Compound	Theory	Remark	Result
GaP/In0.1875Al0.1875Ga0.625As heterostructure, strained to Ge (110)	ML-HSE06 + SOC	this method failed a lab check	conduction-band edge of In0.1875Al0.1875Ga0.625As above that of GaP -0.07 eV
In0.75Al0.25As/GaP0.125Sb0.875 heterostructure, strained to In0.875Al0.125As (001)	ML-HSE06 + SOC	this method failed a lab check	conduction-band edge of GaP0.125Sb0.875 above that of In0.75Al0.25As 0.53 eV
InAs0.4375P0.5625/Al0.0625Ga0.9375As heterostructure, strained to GaAs (001)	ML-HSE06 + SOC	this method failed a lab check	conduction-band edge of Al0.0625Ga0.9375As above that of InAs0.4375P0.5625 0.37 eV
In0.25Ga0.75As/In0.9375Ga0.0625As0.625P0.375 heterostructure, strained to ZnSe (001)	ML-HSE06 + SOC	this method failed a lab check	conduction-band edge of In0.9375Ga0.0625As0.625P0.375 above that of In0.25Ga0.75As -0.19 eV
In0.4375Ga0.5625As/MgSe on InP(001)	ML-HSE06 + SOC	this method failed a lab check	conduction-band edge of MgSe above that of In0.4375Ga0.5625As 1.02 eV
In0.9375Ga0.0625As0.75P0.25/Ge on GaAs0.875Sb0.125(001)	ML-HSE06 + SOC	this method failed a lab check	conduction-band edge of Ge above that of In0.9375Ga0.0625As0.75P0.25 0.36 eV
In0.125Ga0.875As/In0.6875Al0.0625Ga0.25As0.375P0.625 heterostructure, strained to GaAs (001)	ML-HSE06 + SOC	this method failed a lab check	conduction-band edge of In0.6875Al0.0625Ga0.25As0.375P0.625 above that of In0.125Ga0.875As 0.01 eV
In0.3125Al0.3125Ga0.375N/Al0.4375Ga0.5625N heterostructure, strained to GaN (0001)	ML-HSE06 + SOC	this method failed a lab check	conduction-band edge of Al0.4375Ga0.5625N above that of In0.3125Al0.3125Ga0.375N 1.01 eV